Rough figures, taken from calculations and perturbed at random

beta-Ga2O3 [C2/m], Ge on Ga's site next to Mg on Ga's site
functional: approximate HSE06
equilibrium binding energy at mid-gap: 1.08 eV

silicon, substitutional Al on the Si sublattice paired with substitutional Sn on the Si sublattice
functional: approximate HSE06
binding energy (positive if they attract) (Fermi level at mid-gap): -0.16 eV